Surrogate-model predictions

{"compound": "Au(100) deposited on LuNiSb(100)", "method": "ML-predicted r2SCAN+rVV10", "remark": "this method failed a lab check: work of separation", "separation work [J m-2]": 2.38}
{"compound": "P63/mmc BN(0001) on R-3m RbLaO2(10-14)", "method": "ML-predicted r2SCAN+rVV10", "separation work [J m-2]": 0.36}